Estimated by a model fitted to DFT

When the calcium–magnesium complex (Ca_{Zr}–Mg_{Zr}) in monoclinic zirconia is calculated with estimated DFT-HSE06, the binding energy of the complex for Ca_{Zr}[0] + Mg_{Zr}[0] -> (Ca_{Zr}-Mg_{Zr})[0] (positive means attraction) is 0.97 eV. When Al on Si's site next to Cd on C's site in 3C-SiC (space group F-43m) is calculated with surrogate DFT-HSE06, the binding energy of the complex for Al_{Si}[-] + Cd_{C}[2+] -> (Al_{Si}-Cd_{C})[+] (positive means attraction) is 1.68 eV. When the indium–silicon complex (In_{Hf}–Si_{Hf}) in polar orthorhombic hafnium oxide (space group Pca2₁, orthorhombic) is calculated with ML-estimated DFT-HSE06, the binding energy of the complex for In_{Hf}[-] + Si_{Hf}[+] -> (In_{Hf}-Si_{Hf})[0] (positive means attraction) is 0.47 eV. When an yttrium substitutional on aluminum complexed with vanadium at an interstitial site in alpha-alumina (space group R-3c, rhombohedral) is calculated with ML-DFT-HSE06 (remark: shallow levels aren't counted), the (2+/+) defect level below the bottom of the conduction band is 4.01 eV. We ran ML-estimated DFT-HSE06 on Ti on Hf's site next to interstitial Cu in HfZrO4 (space group Pc) (an ordered alloy) (remark: shallow levels aren't counted) and found that its (2+/+) defect level below the bottom of the conduction band is 3.22 eV. We ran ML-DFT-HSE06 on Al on Zn's site next to N on O's site in wurtzite ZnO (space group P63mc) (remark: shallow levels aren't counted) and found that its (+/0) defect level above the top of the valence band is 0.57 eV. When interstitial Cl next to interstitial vanadium (V, which isn't a vacancy) in diamond cubic Si (space group Fd-3m) is calculated with ML-predicted DFT-HSE06, the binding energy of the complex for Fermi energy at the conduction band edge (positive means attraction) is 1.41 eV. We ran estimated DFT-r2SCAN on Ptᵢ migration in orthorhombic yttrium fluoride (q = 0) and found that its migration barrier is 1.09 eV. When the sodium–strontium complex (Na_{Al}–Sr_{Al}) in wurtzite aluminum nitride is calculated with ML-estimated DFT-HSE06, the binding energy of the complex for Na_{Al}[-] + Sr_{Al}[0] -> (Na_{Al}-Sr_{Al})[-] (positive means attraction) is 0.71 eV. When the calcium–scandium complex (Ca_{Ga}–Sc_{Ga}) in wurtzite gallium nitride is calculated with surrogate DFT-HSE06 (remark: shallow levels aren't counted), the (+/0) defect level above the top of the valence band is 0.07 eV.